Estimates for ideal, clean interfaces

Calculations on Bi₂TeO₆(010) with a scandium monoselenide (100) overlayer with surrogate r2SCAN+rVV10 (remark: this method failed a lab check: work of separation) yield a work of separation of 3.18 J/m².

Calculations on ThRh₃(111) with a niobium digermanide (0001) overlayer with surrogate r2SCAN+rVV10 yield a work of separation of 3.81 J/m².